Machine-learning estimates, not calculations

Task: estimate the surrogate HSE06 result for F on the As sublattice immediately neighbouring a single S atom replacing As in cubic BAs (space group F-43m).
Answer: charge-neutral pair binding energy 1.62 eV

Q: What does surrogate HSE06 give for the Zn-on-O substitution in the first coordination shell of a vacancy on the In sublattice in InGaZnO4 (space group P2/m) (an ordered alloy)?
A: The binding energy in the neutral charge state is 6.34 eV.

Task: estimate the surrogate HSE06 result for the nearest-neighbour configuration of the C vacancy and P at a site normally held by Si in 4H-SiC (remark: shallow levels aren't counted).
Answer: position of the +1/0 level above the VBM 1.88 eV

Task: estimate the ML-predicted HSE06 result for the nearest-neighbour configuration of a vacant O site and Nb on the La sublattice in hexagonal La2O3 (space group P-3m1) (remark: shallow levels aren't counted).
Answer: thermodynamic -1/-2 level above the valence band 4.81 eV